Rough figures, taken from calculations and perturbed at random

monoclinic HfO2 (P21/c), C_O-Ba_Hf pair / approximate hybrid DFT (HSE06) (remark: the host may rearrange around Ba_Hf–C_O(+6); Ba_Hf–C_O(+6) may not be converged; the host may rearrange around Ba_Hf(+1); a lower state of Ba_Hf(+1) may be missing; the host may rearrange around C_O(+6); C_O(+6) may not be converged) / binding energy (positive if they attract) (Fermi level at the host's own trapped hole's level): 1.36 eV